HfCuCsSe₃ (Pnma) by ML-r2SCAN+rVV10 => distance to the next valence band of its spin 0.06 eV
BaNb₃Ta₂ (Cmmm) by ML-r²SCAN => formation energy with spin-orbit coupling 0.2 eV/atom
Al₂LaN₄ (Cmcm) by ML-r²SCAN => unscreened plasma energy of free electrons 2.5 eV
Ir₆Sn₇Ni₆Al₇Ac₁₄ (P-3m1) by ML-r²SCAN => volume 25 Å³/atom
Ni₄YCaGe₄ (P4/mmm) by ML-r²SCAN => bulk over shear modulus 2.3
Rh₃Ir₈Sn₆Sc₄ (Cmmm) by ML-r²SCAN => interband ε2 (0.5 eV) 45
titanium nitride (001)/platinum silicide (011) interface by ML-r2SCAN+rVV10 => spacing 2.0 Å
Ba7GdAlZrTi6O24 (R3m) by ML-r²SCAN => cohesive energy 6.6 eV/atom